Estimated by a model fitted to DFT

Task: estimate the ML-r2SCAN+rVV10 result for the NbRh3 (111)/MgCl2 (0001) interface (remark: this method failed a lab check: work of separation).
Answer: work of separation (WoS) 0.39 J/m2

Q: What does ML-r2SCAN+rVV10 give for the Ga (001)/Na2Te (111) interface (remark: this method failed a lab check: work of separation)?
A: The work of separation (WoS) is 0.45 J/m2.